Machine-learning estimates, not calculations

{"formula": "orthorhombic SrHfO3(001)/cubic TiPtGe(110)", "xc": "ML-estimated r²SCAN+rVV10", "work of separation [J/m²]": 2.6}
{"formula": "CrB-type NiB(010)/hexagonal NbSe2(0001)", "xc": "ML-estimated r²SCAN+rVV10", "work of separation [J/m²]": 1.3}
{"formula": "P4/mmm TaRu(101) on R-3c LaCuO3(10-14)", "xc": "ML-estimated r²SCAN+rVV10", "work of separation [J/m²]": 5.3}
{"formula": "Ag(001) coating on tugarinovite-type MoO2(010)", "xc": "ML-estimated r²SCAN+rVV10", "remark": "this method has passed no lab check, and failed one on pairs that react", "work of separation [J/m²]": 0.8}
{"formula": "tetragonal TiH2(112)/fcc Ag(100)", "xc": "ML-estimated r²SCAN+rVV10", "work of separation [J/m²]": 1.7}
{"formula": "Ce(001) coating on X1 oxyorthosilicate-type La2SiO5(−101)", "xc": "ML-estimated r²SCAN+rVV10", "remark": "this method failed a lab check: a work of adhesion's change between two substrates", "work of separation [J/m²]": 1.2}
{"formula": "α-Ti3SiC2(0001)/cubic PbTe(100)", "xc": "ML-estimated r²SCAN+rVV10", "remark": "this method failed a lab check: work of separation", "work of separation [J/m²]": 2.6}
{"formula": "tetragonal SrGa4(101)/cubic CoAl(100)", "xc": "ML-estimated r²SCAN+rVV10", "work of separation [J/m²]": 4.4}
{"formula": "monoclinic MoO2(010)/cubic MgPd(110)", "xc": "ML-estimated r²SCAN+rVV10", "work of separation [J/m²]": 1.7}
{"formula": "L12 ThRh3(100)/tetragonal MgSiAs2(001)", "xc": "ML-estimated r²SCAN+rVV10", "remark": "this method failed a lab check: work of separation", "work of separation [J/m²]": 4.3}
{"formula": "cubic FeSi(100)/orthorhombic Zn2SnO4(001) [spinel (100)]", "xc": "ML-estimated r²SCAN+rVV10", "work of separation [J/m²]": 2.6}
{"formula": "I41/amd Mo2N(100) on Fm-3m HoS(100)", "xc": "ML-estimated r²SCAN+rVV10", "work of separation [J/m²]": 2}
{"formula": "cubic HoTl(111)/tetragonal Ir3Si(101)", "xc": "ML-estimated r²SCAN+rVV10", "work of separation [J/m²]": 3.9}
{"formula": "cubic TiCoSb(110)/tetragonal MgF2(101)", "xc": "ML-estimated r²SCAN+rVV10", "work of separation [J/m²]": 0.7}
{"formula": "C49 ZrSi2(001)/hexagonal MnAs(10-10)", "xc": "ML-estimated r²SCAN+rVV10", "work of separation [J/m²]": 1.5}
{"formula": "Au(001) coating on β-NaFeO2-type MgSiN2(100)", "xc": "ML-estimated r²SCAN+rVV10", "remark": "this method failed its lab check", "work of separation [J/m²]": 1.5}
{"formula": "P212121 Ag2SiO3(011) on Pnnm InS(010)", "xc": "ML-estimated r²SCAN+rVV10", "work of separation [J/m²]": 1.3}
{"formula": "RuAl(110) coating on WSi-terminated W5Si3-type W5Si3(110)", "xc": "ML-estimated r²SCAN+rVV10", "remark": "this method has passed no lab check, and failed one on pairs that react", "work of separation [J/m²]": 4.8}
{"formula": "orthorhombic PdGe(101)/zircon-type TaBO4(110)", "xc": "ML-estimated r²SCAN+rVV10", "remark": "this method failed a lab check: work of separation", "work of separation [J/m²]": 0.7}
{"formula": "hexagonal PdTe(0001)/orthorhombic Cs2Se3(110)", "xc": "ML-estimated r²SCAN+rVV10", "remark": "this method failed a lab check: work of separation", "work of separation [J/m²]": 0.7}
{"formula": "orthorhombic Y3Ge5(001)/cubic NaCl(100)", "xc": "ML-estimated r²SCAN+rVV10", "remark": "this method failed a lab check: work of separation", "work of separation [J/m²]": 0.3}
{"formula": "Pm-3m ScRh3(110) on Im-3m Ta(110)", "xc": "ML-estimated r²SCAN+rVV10", "work of separation [J/m²]": 5.5}
{"formula": "orthorhombic SrBi2Ta2O9(100)/rock-salt TbN(100)", "xc": "ML-estimated r²SCAN+rVV10", "work of separation [J/m²]": 1.6}
{"formula": "orthorhombic TiSi(110)/trigonal GeO2(01-11)", "xc": "ML-estimated r²SCAN+rVV10", "remark": "this method failed a lab check: work of separation", "work of separation [J/m²]": 2.2}
{"formula": "Pb(001) coating on ruthenium diboride-type OsB2(210)", "xc": "ML-estimated r²SCAN+rVV10", "remark": "this method has passed no lab check, and failed one on pairs that react", "work of separation [J/m²]": 1.5}
{"formula": "hexagonal Hf(10-10)/tetragonal La2O2Te(102)", "xc": "ML-estimated r²SCAN+rVV10", "remark": "this method failed a lab check: work of separation", "work of separation [J/m²]": 1.4}
{"formula": "Al(111) coating on N-terminated antiperovskite-type Ti3AlN(111)", "xc": "ML-estimated r²SCAN+rVV10", "remark": "this method has passed no lab check, and failed one on pairs that react", "work of separation [J/m²]": 2.3}
{"formula": "cubic HfC(100)/hexagonal Ti(0001)", "xc": "ML-estimated r²SCAN+rVV10", "work of separation [J/m²]": 3.5}
{"formula": "cubic GaAs(110)/perovskite CaSnO3(010)", "xc": "ML-estimated r²SCAN+rVV10", "work of separation [J/m²]": 0.9}
{"formula": "monoclinic TaSe3(001)/hexagonal Pm(0001)", "xc": "ML-estimated r²SCAN+rVV10", "work of separation [J/m²]": 2.5}
{"formula": "hexagonal TaB2(0001)/monoclinic Bi2In4S9(001)", "xc": "ML-estimated r²SCAN+rVV10", "remark": "this method failed a lab check: work of separation", "work of separation [J/m²]": 2.9}
{"formula": "Ni(001) on Ta2C(0001) (anti-CdI2 structure)", "xc": "ML-estimated r²SCAN+rVV10", "remark": "this method has passed no lab check, and failed one on pairs that react", "work of separation [J/m²]": 5.7}